Estimated by a model fitted to DFT

With surrogate HSE06, we obtain for a single Zr atom replacing Si with a single N atom replacing C as its nearest neighbour in 4H-SiC a binding energy (positive if they attract) (between neutral defects) of 1.53 eV. Calculations on a vacancy on the O sublattice next to K at an interstitial site in α-quartz SiO2 [P3221] with ML-HSE06 yield a reaction energy gain for v_O(0) + K_i(+1) → v_O–K_i(+1) of 0.15 eV. With ML-predicted HSE06 hybrid DFT, we obtain for an interstitial vanadium atom neighboring tin at the gallium position in wurtzite GaN a binding energy (neutral defects, positive = bound) of 0.37 eV. Calculations on substitutional As on the N site next to a single Si atom replacing B in cubic BN with ML-estimated HSE06 yield a Fermi-level-dependent binding energy at the conduction band's bottom of 1.15 eV. With ML-predicted HSE06, we obtain for interstitial Be next to interstitial Ni in wurtzite AlN a neutral binding energy of 0.58 eV.